## amorphous Ge18As9Se73
ML-r²SCAN+rVV10 results
remark: a learned potential made the glass
formation energy: -0.10 eV atom⁻¹

## amorphous Hf61Sc28Lu11 oxide
ML-r²SCAN+rVV10 results
remark: a learned potential made the glass
formation energy: -3.77 eV atom⁻¹

## amorphous (Ga2O3)0.517(Ta2O5)0.207(GeO2)0.276
ML-r²SCAN+rVV10 results
remark: a learned potential made the glass
formation energy: -2.24 eV atom⁻¹

## amorphous C93H7 (at.%, ρ = 2.482 g/cm³)
ML-r²SCAN+rVV10 results
remark: a learned potential made the glass
formation energy: 0.55 eV atom⁻¹

## amorphous Al0.6Sr0.26Si0.14O1.335N0.07
ML-r²SCAN+rVV10 results
remark: a learned potential made the glass
formation energy: -3.13 eV atom⁻¹

## amorphous Fe44Co33La14B9
ML-r²SCAN results
remark: a learned potential made the glass
formation energy: 0.07 eV atom⁻¹

## amorphous (SiO2)0.719(B2O3)0.138(Al2O3)0.06(CaO)0.084
ML-r²SCAN+rVV10 results
remark: a learned potential made the glass
formation energy: -2.92 eV atom⁻¹

## amorphous Ge71In18Hf11 oxide
ML-r²SCAN+rVV10 results
remark: a learned potential made the glass
formation energy: -1.94 eV atom⁻¹